In31Bi29O (space group R-3, #148) by ML-DFT-r2SCAN → predicted band gap 0.00 eV